Machine-learning estimates, not calculations

monoclinic indium gallium zinc oxide (P2/m), Fe–S complex (Fe_Ga–S_O), chemically ordered alloy by ML-predicted HSE06 hybrid DFT (remark: shallow levels aren't counted) -> transition level above valence band (+5/+4) 0.14 eV
anatase titanium(IV) oxide (I41/amd), Cr–H complex (Cr_i–H_i) by ML-HSE06 hybrid DFT (remark: shallow levels aren't counted) -> transition level above valence band (+7/+5) 1.03 eV
monoclinic aluminum(III) oxide (C2/m), C_i migration, θ-phase, 4+ charge state by ML-HSE06 hybrid DFT -> migration barrier 1.69 eV
m-zirconium(IV) oxide, Ca–P complex (Ca_Zr–P_O) by ML-predicted HSE06 hybrid DFT (remark: shallow levels aren't counted) -> transition level above valence band (+1/0) 2.98 eV
elemental silicon-I, C–Co complex (C_Si–Co_i) by ML-HSE06 hybrid DFT -> binding energy (positive if they attract) (between neutral defects) 0.08 eV
wurtzite gallium mononitride, Li–Sn complex (Li_Ga–Sn_Ga) by ML-HSE06 hybrid DFT (remark: shallow levels aren't counted) -> transition level above valence band (0/-1) 0.79 eV
GeO2 (P42/mnm), Cr migration by the interstitial mechanism, rutile, charge 0 by estimated r2SCAN meta-GGA -> migration barrier 1.03 eV
2H-WS2 (P63/mmc), Zn on W's site next to a vacancy of S by ML-predicted HSE06 hybrid DFT -> binding energy (positive if they attract) (between neutral defects) 1.31 eV
wurtzite AlN (P63mc), In on Al's site next to O on N's site by ML-estimated HSE06 hybrid DFT -> binding energy (positive if they attract) (Fermi level at the conduction band's bottom) 1.22 eV
3C-carborundum, Sb–Sc complex (Sb_C–Sc_C) by surrogate HSE06 hybrid DFT -> binding energy (positive if they attract) (Sb_C(+1) + Sc_C(-1) → Sb_C–Sc_C(0)) 0.57 eV
zinc-blende ZnS, La–S complex (La_Zn–S_Zn) by ML-HSE06 hybrid DFT (remark: shallow levels aren't counted) -> transition level below conduction band (+1/0) 1.35 eV
monoclinic hafnium(IV) oxide, In–Te complex (In_Hf–Te_O) by ML-predicted HSE06 hybrid DFT (remark: shallow levels aren't counted) -> transition level above valence band (-1/-2) 5.68 eV
monoclinic ordered Hf0.5Zr0.5O2 (Pc), Ca–Ga complex (Ca_Hf–Ga_Hf), chemically ordered alloy by ML-predicted HSE06 hybrid DFT -> binding energy (positive if they attract) (Ca_Hf(0) + Ga_Hf(0) → Ca_Hf–Ga_Hf(0)) 0.98 eV
cubic yttrium aluminium garnet (Ia-3d), In_i migration, garnet, 1+ charge state by ML-HSE06 hybrid DFT -> migration barrier 0.69 eV
cubic red copper oxide (Pn-3m), Fe–W complex (Fe_Cu–W_Cu) by estimated HSE06 hybrid DFT -> binding energy (positive if they attract) (Fe_Cu(0) + W_Cu(0) → Fe_Cu–W_Cu(0)) 0.36 eV
wurtzite zinc monoxide, Ti–Cu complex (Ti_Zn–Cu_i) by ML-estimated HSE06 hybrid DFT -> binding energy (positive if they attract) (Ti_Zn(+2) + Cu_i(+2) → Ti_Zn–Cu_i(+4)) -1.67 eV